Learned estimates of DFT results for materials that may not exist (not simulated directly)

Compound & Space group & System & Method & Remark & Result \\
\hline
MoPt9Zn2 intermetallic & P4/mmm & - & ML-DFT-r2SCAN & - & predicted band gap 0.00 eV \\
silicon aluminum tantalum oxynitride glass (Si0.58Al0.26Ta0.16O1.058N0.595) & - & - & an ML model of a learned potential & - & volumetric mass density 3.75 g cm⁻³ \\
Pd8Cu & I4/mmm & - & ML-DFT-r2SCAN & - & electron-phonon resistivity at 300 K 8.8 micro-ohm cm \\
C12Si12Zn & P3m1 & - & ML-DFT-HSE06 & - & formation energy from the elements -0.18 eV/atom \\
Ta0.84In0.16Ox glass & - & - & ML-r2SCAN with HSE06's shift & a learned potential made the glass; this method failed a lab check & predicted optical gap E_opt from Tauc extrapolation 4.61 eV \\
CaTi0.5Ge0.5O3–NaSbO3 heterointerface on a (001) KTaO3 substrate & - & - & an ML model of a dielectric-dependent hybrid + SOC & this method failed a lab check & valence band step from NaSbO3 to CaTi0.5Ge0.5O3 0.53 eV \\
C10H12O4 (001) surface & P2_1/c & - & ML-r2SCAN+rVV10 & - & surface energy per unit area 0.14 J m-2 \\
Sc4MgHf2 intermetallic & R-3m & - & ML-DFT-r2SCAN & - & predicted band gap 0.00 eV \\
YCr4Ba & F-43m & (110) surface & ML-DFT-r2SCAN & - & WF 2.87 eV \\
LaYS3 (lanthanum yttrium sulfide) & Cmcm & I_S, Δμ at the growth limit of lowest defect ΔHf & ML-r2SCAN+rVV10 with HSE06 band edges & further charges may be stable & formation energy (EF = Eg/2) -0.13 eV \\
ordered Sr0.5Ca1.5Ge & Pmc2_1 & absolute temperature 300 K & ML-DFT-r2SCAN & - & lattice contribution to thermal conductivity in the isotopically pure limit 1.38 W/mK \\
TmTi3W4O16 (thulium titanium tungsten oxide) & Ia-3 & - & ML-DFT-HSE06 & 4f levels left out & predicted band gap 0.31 eV \\
amorphous Sb46Y29Al25 oxynitride with 10% N & - & - & ML-DFT-r2SCAN & a learned potential made the glass & energy of formation -2.47 eV/atom \\
CaGd2O4 & Pnma & (210) surface, from the bulk band edges & ML-DFT-r2SCAN & - & E_vac − E_VBM 5.45 eV \\
CClN2Tm & P2_1/m & - & ML-r2SCANh & without LO-TO splitting & highest optical phonon frequency at Γ 2149 1/cm \\
S0.54Sb0.37Te0.09 glass & - & - & ML-r2SCAN with HSE06's shift & a learned potential made the glass; this method failed a lab check & predicted optical gap E_opt from Tauc extrapolation 1.51 eV \\
Bi3Br2NaO4 (011) surface & Amm2 & - & ML-DFT-r2SCAN & - & E_vac − E_VBM 6.12 eV \\
La0.72Si0.28O1.64 glass & - & - & ML-r2SCAN+rVV10 & a learned potential made the glass & Young's modulus 78 GPa \\
Ra2Cu2NpSe5 (radium copper neptunium selenide) & C2/m & - & ML-r2SCAN and r2SCAN+rVV10 & - & static dielectric constant 15.0 \\
Mg3Si8H & R-3m & - & ML-DFT-r2SCAN & - & rigidity modulus 41.9 GPa \\
SrCr3InAs2Se7 & P312 & - & ML-r2SCAN and r2SCAN+rVV10 & - & electronic part of the relative permittivity (εel) 11.1 \\
Hf0.86Ta0.08Ti0.06Ox glass & - & - & ML-r2SCAN+rVV10 & a learned potential made the glass & volumetric mass density 9.10 g cm⁻³ \\
As0.57Te0.37Si0.06 glass & - & - & ML-DFT-HSE06 & a learned potential made the glass & predicted bandgap energy with band tails omitted 1.47 eV \\
B2S3 & I213 & - & ML-DFT-r2SCAN & - & bulk modulus 8.0 GPa \\
Ca5Bi3 intermetallic & P6_3/mcm & V_Ca (q = 0), under calcium-rich conditions & ML-r2SCAN+rVV10 & - & formation enthalpy 1.47 eV \\
GaAs–In0.3125Al0.6875As heterointerface on a (110) In0.019Ga0.981As substrate & - & - & ML-HSE06 + SOC & this method failed a lab check & valence band step from In0.3125Al0.6875As to GaAs 0.21 eV \\
amorphous Hf73Ba18La9 oxide & - & - & ML-r2SCAN+rVV10 & a learned potential made the glass & volumetric mass density 8.15 g cm⁻³ \\
TlAlTe2 (thallium aluminum telluride) & I-42d & (102) slab & an ML model of the study of adsorption in HSE06+D4 (starting from r2SCAN+rVV10's structures) & - & HSE06-D4 Ead of S -0.18 eV \\
monolayer MoSi2N4 on Al(110) & - & - & ML-r2SCAN+rVV10 with HSE06 band edges & this method failed a lab check & φBn 0.23 eV \\
orthorhombic SrCO3 (001)/tetragonal Cu2ZnSiTe4 (103) heterointerface & - & - & ML-r2SCAN+rVV10 with HSE06 band edges & - & valence band step from Cu2ZnSiTe4 to SrCO3 -2.51 eV \\
cubic GaAs (100)/tetragonal ThOSe (001) heterointerface & - & - & ML-r2SCAN+rVV10 with HSE06 band edges & - & valence band step from ThOSe to GaAs 1.35 eV \\
V3Pd on amorphous ZrO2 with 7 O/nm² between them & - & - & ML-DFT-r2SCAN & a learned potential made the glass; this method failed a lab check & effective metal work function 4.21 eV \\